Values estimated by a neural network for materials that may not exist (not calculations).

When NaIO3 in I212121 is calculated with ML-r2SCAN, the hydrostatic pressure coefficient of the energy gap is -78 meV/GPa.
When V$_{4}$Ca$_{7}$SrO$_{18}$ in P-31c is calculated with ML-r2SCAN, the hydrostatic pressure coefficient of the energy gap is 6 meV/GPa.
We ran ML-r2SCAN on GeAl$_{2}$Si$_{9}$ in C2/c and found that its hydrostatic pressure coefficient of the energy gap is -19 meV/GPa.
When MgAl2S2Se2 in P-1 is calculated with ML-r2SCAN+rVV10, the hydrostatic pressure coefficient of the energy gap is 1 meV/GPa.
When Ba2CaCuMn2F14 in C2/c is calculated with ML-r2SCAN+U, the hydrostatic pressure coefficient of the energy gap is -22 meV/GPa.
We ran ML-r2SCAN+U on Ni$_{4}$W$_{4}$O$_{19}$ in P1 and found that its hydrostatic pressure coefficient of the energy gap is -16 meV/GPa.
When Ca6ZnCo2B6O18 in C2/m is calculated with ML-r2SCAN+U, the hydrostatic pressure coefficient of the energy gap is -7 meV/GPa.
When AgYCaSe$_{3}$ in P2$_{1}$/m is calculated with ML-r2SCAN, the hydrostatic pressure coefficient of the energy gap is -38 meV/GPa.
When ZnSc2(SO3)4 in I4mm is calculated with ML-r2SCAN, the hydrostatic pressure coefficient of the energy gap is 39 meV/GPa.
When GaInF$_{6}$ in R-3 is calculated with ML-r2SCAN+U, the hydrostatic pressure coefficient of the energy gap is 48 meV/GPa.
We ran ML-r2SCAN+U on DyCrO4 in I4122 (remark: 4f levels left out) and found that its hydrostatic pressure coefficient of the energy gap is 3 meV/GPa.
We ran ML-r2SCAN+rVV10 on Ca2SnTeSe2 in P21/c and found that its hydrostatic pressure coefficient of the energy gap is -64 meV/GPa.
When calcium dibromide in Pnma is calculated with ML-r2SCAN+rVV10, the hydrostatic pressure coefficient of the energy gap is -81 meV/GPa.
We ran ML-r2SCAN+U on ErYO$_{4}$ in I4$_{1}$/amd (remark: 4f levels left out) and found that its hydrostatic pressure coefficient of the energy gap is 12 meV/GPa.
When InSiO$_{3}$ in C2/c is calculated with ML-r2SCAN, the hydrostatic pressure coefficient of the energy gap is 30 meV/GPa.
We ran ML-r2SCAN+rVV10 on HgSnS2 in R3m and found that its hydrostatic pressure coefficient of the energy gap is -150 meV/GPa.
We ran ML-r2SCAN+U on FeLiK$_{2}$F$_{6}$ in Fm-3m and found that its hydrostatic pressure coefficient of the energy gap is -15 meV/GPa.
We ran ML-r2SCAN on HfCu$_{4}$Se$_{4}$ in I-42m and found that its hydrostatic pressure coefficient of the energy gap is 43 meV/GPa.
When SnLi$_{4}$O$_{4}$ in Pnma is calculated with ML-r2SCAN, the hydrostatic pressure coefficient of the energy gap is 24 meV/GPa.
When C$_{4}$H$_{10}$ClSrO$_{3}$ in P2$_{1}$ is calculated with ML-r2SCAN+rVV10, the hydrostatic pressure coefficient of the energy gap is 123 meV/GPa.
We ran ML-r2SCAN+rVV10 on Ba4As2Te in Fd-3m and found that its hydrostatic pressure coefficient of the energy gap is -13 meV/GPa.
We ran ML-r2SCAN on Sn$_{2}$Cd$_{2}$Zn$_{2}$Se$_{7}$S in P2$_{1}$ and found that its hydrostatic pressure coefficient of the energy gap is 30 meV/GPa.
When Cu$_{2}$VYBaF$_{12}$ in R-3c is calculated with ML-r2SCAN+U, the hydrostatic pressure coefficient of the energy gap is -7 meV/GPa.
When VAlSbF$_{6}$ in P3 is calculated with ML-r2SCAN+U+rVV10, the hydrostatic pressure coefficient of the energy gap is 5 meV/GPa.
When CuCs$_{2}$Br$_{3}$ in Pnma is calculated with ML-r2SCAN+rVV10, the hydrostatic pressure coefficient of the energy gap is 152 meV/GPa.
When KCoN in P42/mmc is calculated with ML-r2SCAN, the hydrostatic pressure coefficient of the energy gap is -16 meV/GPa.
We ran ML-r2SCAN on SrZnB2O5 in C2 and found that its hydrostatic pressure coefficient of the energy gap is 55 meV/GPa.
When Ga$_{2}$CaCl$_{8}$ in C2/c is calculated with ML-r2SCAN+rVV10, the hydrostatic pressure coefficient of the energy gap is -53 meV/GPa.
When CrMn$_{7}$Si$_{16}$O$_{40}$ in P1 is calculated with ML-r2SCAN+U, the hydrostatic pressure coefficient of the energy gap is -13 meV/GPa.
When HgZnGeS$_{4}$ in Ama2 is calculated with ML-r2SCAN+rVV10, the hydrostatic pressure coefficient of the energy gap is 38 meV/GPa.
We ran ML-r2SCAN on Cs4In4As4Se3S5 in P3m1 and found that its hydrostatic pressure coefficient of the energy gap is 34 meV/GPa.
When HgMg$_{3}$SeS$_{3}$ in P-4 is calculated with ML-r2SCAN, the hydrostatic pressure coefficient of the energy gap is 60 meV/GPa.